Formula & Method & Remark & Result \\
\hline
β-AlxIn1−xGaO3 (x = 0.75)/β-(AlxGa1−x)2O3 (x = 0.75) heterojunction grown on β-Al0.25In0.25Ga1.5O3(010) & an ML model of a dielectric-dependent hybrid with spin–orbit coupling & this method failed a lab check & Ev(β-Al0.75In0.25GaO3) - Ev(β-Al1.5Ga0.5O3) 0.15 eV \\
β-Al0.5In0.25Ga1.25O3/β-AlInxGa1−xO3 (x = 0.5) heterojunction grown on β-Al1.5In0.25Ga0.25O3(010) & an ML model of a dielectric-dependent hybrid with spin–orbit coupling & this method failed a lab check & Ev(β-Al0.5In0.25Ga1.25O3) - Ev(β-AlIn0.5Ga0.5O3) 0.13 eV \\
LaAlO3/KNbO3 on K0.5Ag0.5TaO3(001) & an ML model of a dielectric-dependent hybrid with spin–orbit coupling & this method failed a lab check & Ev(LaAlO3) - Ev(KNbO3) 0.02 eV \\
La0.5Bi0.5ScO3/NaSbO3 on PbTiO3(001) & an ML model of a dielectric-dependent hybrid with spin–orbit coupling & this method failed a lab check & Ev(La0.5Bi0.5ScO3) - Ev(NaSbO3) 1.55 eV \\
β-(AlxGa1−x)2O3 (x = 0.25)/β-Al0.75In0.5Ga0.75O3 heterojunction grown on β-Al0.75In0.25GaO3(010) & an ML model of a dielectric-dependent hybrid with spin–orbit coupling & this method failed a lab check & Ev(β-Al0.5Ga1.5O3) - Ev(β-Al0.75In0.5Ga0.75O3) 0.02 eV \\
K0.5Na0.5TaO3/SrTiO3 on PrScO3(001) & an ML model of a dielectric-dependent hybrid with spin–orbit coupling & this method failed a lab check & Ev(K0.5Na0.5TaO3) - Ev(SrTiO3) -0.36 eV \\
SrZrxSn1−xO3 (x = 0.25)/BaZrO3 heterojunction grown on SrHfO3(001) & an ML model of a dielectric-dependent hybrid with spin–orbit coupling & this method failed a lab check & Ev(SrZr0.25Sn0.75O3) - Ev(BaZrO3) -0.20 eV \\
BiScO3/KNbO3 on LaScO3(001) & an ML model of a dielectric-dependent hybrid with spin–orbit coupling & this method failed a lab check & Ev(BiScO3) - Ev(KNbO3) 0.44 eV \\